Machine-learning estimates, not calculations

surrogate r2SCAN+rVV10 predicts that Au (100) (Fm-3m) on NiSb (0001) (P6_3/mmc) has a work of separation of 2.8 J/m². surrogate r2SCAN+rVV10 gives I41/amd TiO2(112) on P4/nmm SnO(001) a work of separation of 0.47 J/m². surrogate r2SCAN+rVV10 gives SiTe2 (10-10) (P-3m1) on MoSe2 (0001) (P6_3/mmc) (remark: this method failed a lab check: work of separation) a work of separation of 0.22 J/m². surrogate r2SCAN+rVV10 predicts that TiC (100) (Fm-3m) on Ni3Se2 (10-11) (R32) has a work of separation of 1.41 J/m². surrogate r2SCAN+rVV10 gives LiOH (001) (P4/nmm) on LaAlO3 (01-12) (R-3c) a work of separation of 1.04 J/m². surrogate r2SCAN+rVV10 gives AlInAs2 (100) (P-4m2) [zincblende (110)] on InGaP2 (100) (P-4m2) [zincblende (110)] a work of separation of 1.95 J/m². surrogate r2SCAN+rVV10 predicts that PrCd (111) (Pm-3m) on V3Sb (110) (Pm-3n) has a work of separation of 3.25 J/m². surrogate r2SCAN+rVV10 gives Hf3Ge2 (100) (P4/mbm) on IrSi (011) (Pnma) a work of separation of 3.51 J/m². surrogate r2SCAN+rVV10 predicts that Hf5Te4 (100) (I4/m) on Mo (110) (Im-3m) has a work of separation of 2.01 J/m². surrogate r2SCAN+rVV10 predicts that Ni2Si (100) (Pnma) on Au (110) (Fm-3m) has a work of separation of 2.85 J/m². surrogate r2SCAN+rVV10 predicts that I4/mcm Ta5Si3(110) on Fm-3m K2SiF6(110) (remark: this method failed a lab check: work of separation) has a work of separation of 0.44 J/m². surrogate r2SCAN+rVV10 predicts that PdCoO2 (01-12) (R-3m) on Ni2Si (100) (Pnma) has a work of separation of 2.31 J/m². surrogate r2SCAN+rVV10 gives Pm-3m SrTiO3(100) on P-4m2 InGaSb2(001) [zincblende (100)] a work of separation of 0.82 J/m². surrogate r2SCAN+rVV10 predicts that PdCu3 (100) (Pm-3m) on Pt (100) (Fm-3m) has a work of separation of 4.21 J/m². surrogate r2SCAN+rVV10 gives Mo2GaC (0001) (P6_3/mmc) on TaN (10-11) (P-62m) a work of separation of 4.41 J/m². surrogate r2SCAN+rVV10 gives Fm-3m Fe3Si(110) on Pnnm InS(010) (remark: this method failed a lab check: work of separation) a work of separation of 2.37 J/m². surrogate r2SCAN+rVV10 predicts that Pd2Si (0001) (P-62m) on PdCoO2 (0001) (R-3m) has a work of separation of 4.2 J/m². surrogate r2SCAN+rVV10 gives TlBr (110) (Pm-3m) on WSe2 (0001) (P6_3/mmc) a work of separation of 0.32 J/m². surrogate r2SCAN+rVV10 predicts that Fd-3m LaRh2(100) on P63/mmc Nb4AlC3(0001) has a work of separation of 3.9 J/m². surrogate r2SCAN+rVV10 predicts that TaTe4 (110) (P4/mcc) on CdCl2 (0001) (R-3m) (remark: this method failed a lab check: work of separation) has a work of separation of 0.18 J/m². surrogate r2SCAN+rVV10 predicts that P42/mnm RuO2(110) on Im-3m Fe(100) has a work of separation of 3.18 J/m². surrogate r2SCAN+rVV10 predicts that Cmcm TiSi2(001) on P2/c ScNbO4(11-1) (remark: this method failed a lab check: work of separation) has a work of separation of 1.17 J/m². surrogate r2SCAN+rVV10 gives KLaTe2 (0001) (R-3m) on Mg2NF (001) (I4_1/amd) a work of separation of 0.32 J/m². surrogate r2SCAN+rVV10 gives CaMg2N2 (0001) (P-3m1) on MnPS3 (001) (C2/m) a work of separation of 0.6 J/m².